Estimates from a network trained on simulations

MgO<sub>24</sub>Sr<sub>3</sub>V<sub>8</sub> [Cmce] by ML-hybrid DFT (HSE06) → high-frequency dielectric constant 3.5
Cr (110) deposited on corundum-structured Ga<sub>2</sub>O<sub>3</sub> (11−20) by ML-r²SCAN+rVV10 with HSE06 band edges → Schottky barrier to the conduction band 0.3 eV